Machine-learning estimates, not calculations

With ML-HSE06, we obtain for a complex of the Y-on-Hf substitution and Se substituting for O at nearest-neighbour separation in m-HfO2 a neutral binding energy of 1.63 eV.
With ML-HSE06, we obtain for the Sc_Al-Si_Al complex in α-Al2O3 an energy gain upon Sc_Al(0) + Si_Al(-3) → Sc_Al–Si_Al(-3) of 1.18 eV.
Calculations on the O-on-N substitution in the first coordination shell of O substituting for N in wurtzite AlN with surrogate HSE06 yield a pair binding energy for a Fermi level at mid-gap of -0.59 eV.
Calculations on interstitial C in the -2 charge state in SnO2 [P42/mnm] (rutile) with ML-r2SCAN yield a migration barrier of 1.56 eV.
Calculations on the P_C substitutional defect with substitutional Sb on the C site as its nearest neighbour in 4H-SiC [P63mc] with ML-HSE06 yield a binding energy (Fermi level at the valence band's top) of -0.57 eV.
Calculations on interstitially diffusing Zr in the +1 charge state in InP (zinc-blende) with ML-predicted HSE06 yield a hopping barrier for long-range diffusion of 1.74 eV.
With estimated HSE06, we obtain for Mn in interstitial configuration with charge +1 in Sc2O3 [Ia-3] (bixbyite) a migration energy of 1.09 eV.
Calculations on S_int in the 0 charge state in bulk 2H-WSe2 with ML-estimated r2SCAN yield an activation energy for migration of 1.15 eV.
With ML-predicted r2SCAN, we obtain for Br(i) with charge -1 in ZnSe [F-43m] (zinc-blende) a migration enthalpy of 0.82 eV.
With surrogate HSE06, we obtain for a complex of Be in place of one Zn atom and Na on the Zn site in wurtzite ZnO (remark: shallow levels aren't counted) a transition level above valence band (0/-1) of 0.81 eV.
With ML-predicted HSE06, we obtain for a nearest-neighbor pair of interstitial Cr and substitutional As on the O sublattice in quartz (SiO2) [P3221] a binding energy (positive if they attract) (As_O(-1) + Cr_i(+1) → As_O–Cr_i(0)) of 2.24 eV.
With estimated HSE06, we obtain for an Ag_Si substitution paired with C replacing a Si atom in diamond cubic Si [Fd-3m] (remark: shallow levels aren't counted) a +1/0 charge-state transition energy above the VBM of 0.11 eV.
With ML-estimated HSE06, we obtain for a Li_i interstitial beside interstitial H in wurtzite GaN (remark: shallow levels aren't counted) an energy of the +2/0 transition above the valence band top of 2.21 eV.
Calculations on a complex of a Sc_Si substitution and interstitial nitrogen in zircon, ZrSiO4 with estimated HSE06 (remark: shallow levels aren't counted) yield a transition level above valence band (+2/+1) of 1.28 eV.
With ML-predicted HSE06, we obtain for Sn on Ga's site next to interstitial Li in β-Ga2O3 a binding energy evaluated at the host's own trapped hole's level of -0.39 eV.
With ML-predicted r2SCAN, we obtain for interstitial Br atoms in charge state +3 in quartz-type GeO2 a migration barrier of 1.13 eV.